Estimates from a network trained on simulations (not first-principles results)

Q: What does ML-r2SCAN+rVV10 give for amorphous Ge0.81Sb0.19 (remark: a learned potential made the glass)?
A: The Young's modulus of elasticity is 63 GPa.

Task: estimate the ML-r2SCAN result for TaRh3Al2 (P4/mmm, no. 123).
Answer: K0 233 GPa

Task: estimate the ML-HSE06 with spin–orbit coupling result for a Hg0.375Cd0.625Se0.75Te0.25/InGaAs (In content 62.5%) heterostructure (substrate: MgSe0.375Te0.625(001)) (remark: this method failed a lab check).
Answer: VBO (Hg0.375Cd0.625Se0.75Te0.25 − In0.625Ga0.375As) -0.4 eV

Q: What does ML-r2SCAN+rVV10 give for amorphous Zn0.62In0.2Si0.18O1.28 (remark: a learned potential made the glass)?
A: The energy of formation from the elements is -1.9 eV per atom.

Task: estimate the ML-r2SCAN result for amorphous Si0.66La0.14Mg0.14Ti0.06O1.79 (remark: a learned potential made the glass).
Answer: estimated Eg including tail states 3.5 eV

Q: What does ML-r2SCAN+rVV10 with HSE06 band edges give for the tetragonal tin(100)/cubic rubidium chloride (100) contact (remark: this method failed a lab check)?
A: The n-type barrier height is 2.9 eV.

Q: What does ML-r2SCAN give for Mg24HgZn7O32 (Pm-3m) (remark: without LO-TO splitting)?
A: The highest Γ-point phonon frequency is 618 1/cm.

Task: estimate the ML-HSE06 with spin–orbit coupling result for CdS0.6875Te0.3125/InP on In0.5Al0.5As(001) (remark: this method failed a lab check).
Answer: CBO (InP − CdS0.6875Te0.3125) 0.2 eV

Task: estimate the ML-r2SCAN with hybrid band edges result for silicon covered by a-Y0.7Ti0.3O1.2N0.3 (remark: a learned potential made the glass; this method failed a lab check).
Answer: conduction band discontinuity (Y0.7Ti0.3O1.2N0.3 relative to Si) 1.1 eV

Task: estimate the ML-r2SCAN+rVV10 result for the Pb7CaC12O32 (001) surface (Cm, no. 8).
Answer: specific surface energy 0.4 J m⁻²

Q: What does ML-r2SCAN+rVV10 give for Pm-3n Mo3Si(100) on P63/mmc Hf2S(0001) (remark: this method failed a lab check)?
A: The interface separation energy is 4.4 J m⁻².

Task: estimate the ML-r2SCAN result for the BaMg3Pb9 (001) surface (C2/m, no. 12).
Answer: work function 3.6 eV